Estimates, from a fitted model

compound | ML-estimated band gap [electronvolts]
K0.92NdRb0.08Te3Zn is 1.74
SrSO5H2 is 7.49
Li5N0.95Ru0.05Br2 is 2.54
Li2Ga2GeSe6 is 2.61
SnS1.95Se0.05 is 2.14
ZnRhO2 is 1.44
I3InSb16O25 is 2.60
Cs2P2PdS6 is 2.13
K3La0.98Ce0.02P2O8 is 7.58
DyB(SbO4)2 is 3.51
H3Si6Cl2BrO3 is 3.82
In0.6Ga3.786Cu1.001Se8.613 is 1.64
Er2HgS4 is 1.95
LaMn2Sb2 is 0.17
Re3Te4I0.2Br0.8 is 0.95
Na2Mg3Sn2S8 is 2.71
Na6ZrZnS5O21 is 5.37
Sr0.95Ba0.05La2Ti3O10 is 3.36
Ba3LiInSn3S11 is 2.63
Zn2ScSb2 is 0.17
Sn3La2Te6 is 0.23
SrCaSnS4 is 2.59
AlAsCd2P4Sn2 is 1.51
K1.29Ag1.71SbSe4 is 1.66